Machine-learning estimates, not calculations

1. C (Fd-3m), Al on C's site next to Mn on C's site: estimated DFT-HSE06 (remark: shallow levels aren't counted) (+2/+1) CTL above the VBM 1.11 eV
2. dicopper oxide (Pn-3m), interstitial Mn (Mn(i)) diffusion, cuprite, q = +1: ML-estimated DFT-r2SCAN migration barrier 0.63 eV
3. aluminium oxide (C2/m), interstitial I (I(i)) diffusion, θ-phase, q = +3: ML-estimated DFT-HSE06 migration barrier 1.32 eV
4. indium gallium zinc oxide (P2/m), K atom occupying an In lattice site neighboring a Si atom occupying an In lattice site, an ordered alloy: ML-DFT-HSE06 pairing energy (E_F at midgap, positive means attraction) 1.13 eV
5. magnesia, interstitial Cu atom neighboring an interstitial F atom: ML-DFT-HSE06 (remark: shallow levels aren't counted) (0/-2) CTL above the VBM 6.21 eV
6. zinc(II) selenide, Mg atom occupying a Zn lattice site neighboring a Mg atom occupying a Zn lattice site: ML-DFT-HSE06 pairing energy (E_F at midgap, positive means attraction) 0.06 eV
7. aluminium nitride, As atom occupying a N lattice site neighboring an interstitial H atom: ML-estimated DFT-HSE06 (remark: shallow levels aren't counted) (+2/+1) CTL above the VBM 0.51 eV
8. indium(III) phosphide, Sn atom occupying an In lattice site neighboring an interstitial Li atom: surrogate DFT-HSE06 (remark: shallow levels aren't counted) (+2/0) CTL above the VBM 1.32 eV
9. baddeleyite (zirconium oxide), As atom occupying a Zr lattice site neighboring a La atom occupying a Zr lattice site: surrogate DFT-HSE06 (remark: shallow levels aren't counted) (+2/+1) CTL above the VBM 0.27 eV
10. diamond-cubic Ge (Fd-3m), O on Ge's site next to interstitial Na: ML-DFT-HSE06 pairing energy (neutral pair from neutral constituents, positive means attraction) 1.17 eV
11. elemental silicon, substitutional Ag atom neighboring a substitutional N atom: ML-estimated DFT-HSE06 (remark: shallow levels aren't counted) (0/-1) CTL above the VBM 0.68 eV
12. β-trisilicon tetranitride, Ga atom occupying a Si lattice site neighboring a Mg atom occupying a Si lattice site: ML-DFT-HSE06 pairing energy (Ga(Si)^{0} + Mg(Si)^{0} + h⁺ -> (Ga(Si)–Mg(Si))^{+1}, positive means attraction) 0.53 eV
13. aluminium arsenide, missing As atom neighboring an interstitial H atom: ML-DFT-HSE06 pairing energy (v(As)^{+1} + H(i)^{+1} -> (v(As)–H(i))^{+2}, positive means attraction) 1.49 eV
14. bixbyite yttrium(III) oxide, missing O atom neighboring an interstitial Fe atom: ML-estimated DFT-HSE06 pairing energy (v(O)^{+2} + Fe(i)^{+3} -> (v(O)–Fe(i))^{+5}, positive means attraction) -1.72 eV
15. α-quartz silicon dioxide, Ag atom occupying a Si lattice site neighboring an As atom occupying a Si lattice site: ML-DFT-HSE06 (remark: shallow levels aren't counted) (+1/0) CTL above the VBM 0.96 eV
16. hafnium zirconate (Pc), Ti atom occupying a Hf lattice site neighboring a W atom occupying a Hf lattice site, an ordered alloy: estimated DFT-HSE06 (remark: shallow levels aren't counted) (-4/-5) CTL above the VBM 5.5 eV
17. hafnium orthosilicate (I4_1/amd), interstitial Re (Re(i)) diffusion, zircon-type, q = +2: ML-DFT-r2SCAN migration barrier 1.3 eV
18. boron monoarsenide (F-43m), interstitial Ru (Ru(i)) diffusion, zinc-blende, q = +4: estimated DFT-r2SCAN migration barrier 2.85 eV
19. monoclinic HfO2 (P21/c), Fe on Hf's site next to interstitial H: estimated DFT-HSE06 pairing energy (Fe(Hf)^{-2} + H(i)^{-1} -> (Fe(Hf)–H(i))^{-3}, positive means attraction) -0.29 eV
20. gallium(III) arsenide, Al atom occupying a Ga lattice site neighboring a Cu atom occupying a Ga lattice site: ML-estimated DFT-HSE06 pairing energy (Al(Ga)^{0} + Cu(Ga)^{-1} -> (Al(Ga)–Cu(Ga))^{-1}, positive means attraction) 0.02 eV
21. rutile GeO2 (P42/mnm), Si on O's site next to Sn on Ge's site: estimated DFT-HSE06 pairing energy (Si(O)^{+4} + Sn(Ge)^{0} -> (Si(O)–Sn(Ge))^{+4}, positive means attraction) 0.54 eV
22. zirconium orthosilicate (I4_1/amd), Sn atom occupying a Zr lattice site neighboring a missing Si atom: ML-predicted DFT-HSE06 (remark: shallow levels aren't counted) (+1/0) CTL above the VBM 0.68 eV
23. hexagonal La2O3 (P-3m1), Te on O's site next to a vacancy of O: ML-DFT-HSE06 pairing energy (Te(O)^{+4} + v(O)^{+2} -> (Te(O)–v(O))^{+6}, positive means attraction) -0.16 eV
24. 4H-SiC (P63mc), interstitial Be next to interstitial H: surrogate DFT-HSE06 pairing energy (Be(i)^{+2} + H(i)^{+1} -> (Be(i)–H(i))^{+3}, positive means attraction) -0.65 eV
25. sinoite (disilicon dinitride oxide), In atom occupying a Si lattice site neighboring an interstitial Ni atom: ML-DFT-HSE06 (remark: shallow levels aren't counted) (0/-1) CTL above the VBM 3.38 eV
26. zincblende SiGe (F-43m), Ge-on-Si antisite neighboring an interstitial O atom, an ordered alloy: ML-estimated DFT-HSE06 pairing energy (Ge(Si)^{0} + O(i)^{0} -> (Ge(Si)–O(i))^{0}, positive means attraction) 0.06 eV
27. 2H-WSe2 (P63/mmc), Al on W's site next to interstitial Cu: ML-DFT-HSE06 pairing energy (Al(W)^{-2} + Cu(i)^{+1} -> (Al(W)–Cu(i))^{-1}, positive means attraction) 1.06 eV
28. BeO (P63mc), Bi migration by the interstitial mechanism, wurtzite, charge +3: ML-predicted DFT-HSE06 migration barrier 2.5 eV
29. molybdenite (molybdenum(IV) sulfide) (P6_3/mmc), Ge atom occupying a Mo lattice site neighboring an interstitial C atom: ML-DFT-HSE06 pairing energy (Ge(Mo)^{-1} + C(i)^{+1} -> (Ge(Mo)–C(i))^{0}, positive means attraction) 2.4 eV
30. cubic Sc2O3 (Ia-3), Re on Sc's site next to W on Sc's site: ML-estimated DFT-HSE06 (remark: shallow levels aren't counted) (-2/-3) CTL above the VBM 5.54 eV
31. rutile stannic oxide, Ge atom occupying a Sn lattice site neighboring an interstitial N atom: ML-estimated DFT-HSE06 pairing energy (E_F at midgap, positive means attraction) 0.46 eV
32. gallium(III) nitride, Hf atom occupying a Ga lattice site neighboring an interstitial C atom: ML-DFT-HSE06 pairing energy (Hf(Ga)^{+1} + C(i)^{+2} -> (Hf(Ga)–C(i))^{+3}, positive means attraction) -0.84 eV